Estimates, from a fitted model

For each compound: ML-estimated thermal conductivity [W/(cm K)]; ML-estimated volume per atom [Å³]
Ba3GaSb3 is 0.0086 37.5
F10KPd3Y is 0.0206 14.52
Fe5O12Sm3 is 0.0481 12.23
SrMnP2O7 (strontium manganese pyrophosphate) is 0.0189 12.64
Tl2S3 (thallic sulfide) is 0.0074 25.8
Ag2O4SiSr is 0.0140 13.85
BaPb0.92Sn0.08O3 is 0.0217 15.45
ErKO8W2 is 0.0292 13.02
F20Li6LuPd2Sm is 0.0170 11.61
MgRbSn is 0.0150 35.1
F-43m LiCdBi is 0.0260 25.8
DyKSe2 (#166) is 0.0278 28.7
Ta2N0.0552C0.8648 is 0.384 13.77
GeWS4 is 0.096 21.0
CdO8Pd4Sm2 is 0.0301 12.95
CsTmSe2 is 0.0169 31.3